formula & space group & method & result \\
\hline
Ga3H24C11N3O8 & P1 & ML-r2SCAN+rVV10 & VB1–VB2 splitting 0.089 eV \\
tetragonal CaZn12 & I4/mmm, No. 139 & ML-DFT-r2SCAN & transverse acoustic velocity 2.65 km/s \\